Output of a DFT surrogate (not first-principles results):

Task: estimate the ML-DFT-r2SCAN result for Y2BiScS6 (Ibca).
Answer: average lattice thermal conductivity κ_L at 300 K without isotope scattering (Boltzmann transport equation, r2SCAN) 2.6 W/(m·K)

Task: estimate the ML-DFT-r2SCAN result for ZnMo2O7 (P-1) (temperature: 300).
Answer: average lattice thermal conductivity κ_L at 300 K without isotope scattering (Boltzmann transport equation, r2SCAN) 1.7 W/(m·K)

Q: What does ML-r²SCAN+rVV10 give for Sr6Te5Se (C2/m) (300 K)?
A: The lattice thermal conductivity κ_l in the absence of isotopic disorder is 7 W/(m·K).

Task: estimate the ML-r²SCAN+rVV10 result for BaSrMgP2 (Cmc2_1).
Answer: average lattice thermal conductivity κ_L at 300 K without isotope scattering (Boltzmann transport equation, r2SCAN) 2.8 W/(m·K)

Task: estimate the ML-DFT-r2SCAN result for SrPbO2 (Pmmn).
Answer: average lattice thermal conductivity κ_L at 300 K without isotope scattering (Boltzmann transport equation, r2SCAN) 5 W/(m·K)

Task: estimate the ML-r²SCAN+rVV10 result for HgBeSe2 (R3m) (temperature: 300).
Answer: average lattice thermal conductivity κ_L at 300 K without isotope scattering (Boltzmann transport equation, r2SCAN) 2.2 W/(m·K)

Q: What does ML-DFT-r2SCAN give for Al2TiO5 (Pbam)?
A: The average lattice thermal conductivity κ_L at 300 K without isotope scattering (Boltzmann transport equation, r2SCAN) is 11 W/(m·K).

Task: estimate the ML-DFT-r2SCAN result for BaTeO4 (P2_1/c) (300 K).
Answer: lattice thermal conductivity κ_l in the absence of isotopic disorder 2.1 W/(m·K)